Surrogate-model predictions

ML-DFT-HSE06 gives Y on Hf's site next to interstitial N in monoclinic HfO2 (P21/c) a binding energy Eb for (Y_Hf-N_i)[-4] from Y_Hf[-1] + N_i[-3] (positive means attraction) of -0.35 eV.